ML-r²SCAN predicts that OsLa on top of a-Al2O3 (remark: a learned potential made the glass; this method failed a lab check) has an effective work function of 3.31 eV.

ML-r²SCAN gives Rh3Cr on top of a-ZrO2 (remark: a learned potential made the glass; this method failed a lab check) an effective work function of 4.56 eV.

ML-r²SCAN predicts that Ta3Sc on amorphous ZrO2 with 4.5 O/nm² between them (remark: a learned potential made the glass; this method failed a lab check) has an effective work function of 3.66 eV.

ML-r²SCAN gives Y3Zn on amorphous Al2O3 (remark: a learned potential made the glass; this method failed a lab check) an effective work function of 3.42 eV.

ML-r²SCAN gives crystalline Hf3TaC4 on amorphous HfSiO4 with 4.5 O/nm² between them (remark: a learned potential made the glass; this method failed a lab check) an effective work function of 3.92 eV.

ML-r²SCAN predicts that Rh3V on top of a-HfSiO4, with 7 O/nm² at the interface (remark: a learned potential made the glass; this method failed a lab check) has an effective work function of 5.85 eV.

ML-r²SCAN gives Zr3Cr on top of a-ZrO2 (remark: a learned potential made the glass; this method failed a lab check) an effective work function of 3.71 eV.

ML-r²SCAN predicts that crystalline Zr3PtC4 on amorphous HfO2 (remark: a learned potential made the glass; this method failed a lab check) has an effective work function of 4.33 eV.

ML-r²SCAN predicts that crystalline MoVN2 on amorphous HfSiO4 with 7 O/nm² between them (remark: a learned potential made the glass; this method failed a lab check) has an effective work function of 5.91 eV.

ML-r²SCAN gives crystalline AlTa on top of a-Al2O3 (remark: a learned potential made the glass; this method failed a lab check) an effective work function of 3.83 eV.

ML-r²SCAN predicts that TaZr on top of a-Al2O3 (remark: a learned potential made the glass; this method failed a lab check) has an effective work function of 3.71 eV.

ML-r²SCAN gives crystalline PdRe on top of a-Al2O3, with 2 O/nm² at the interface (remark: a learned potential made the glass; this method failed a lab check) an effective work function of 4.99 eV.